Properties predicted by machine learning

Na3Fe4O8 (P-1) by ML-r2SCAN+U → m$_e$* 3 m_e